A fitted model's guesses for known or invented materials (not calculations):

[ML-HSE06 on a learned potential's paths] ZnMg7S8 (P4/mmm), Mg vacancy migration, ion charge: 2, path: the easiest: migration barrier = 1.11 eV
[ML-HSE06] amorphous Ga oxynitride with 12% N (remark: a learned potential made the glass): predicted gap with tail states = 3.53 eV
[ML-r2SCAN] Mg(IO3)2·H2O (P2_1/c): hole mass = 4.9 m_e
[ML-r2SCAN] amorphous silicon aluminum lanthanum oxynitride (Al/(Si+Al+La) = 0.41, La/(Si+Al+La) = 0.13, N/(N+O) = 0.33) (remark: a learned potential made the glass): formation energy = -2.45 eV/atom
[ML-r2SCAN with hybrid band edges] amorphous Be0.5Ti0.5O0.91N0.39 on Si (remark: a learned potential made the glass; this method failed a lab check): electron barrier = 0.20 eV
[ML-r2SCAN] Cu6Zn7Ho (C2/m): plasma frequency = 5.21 eV
[ML-r2SCAN+rVV10 with HSE06 band edges] V3Sb(110)/hafnium oxide (010) (Pbca) stack (remark: this method failed a lab check): electron barrier = 1.39 eV
[ML-r2SCAN] Ta(Tl) alloy at 550 K: free energy of segregation to grain boundaries = -0.53 eV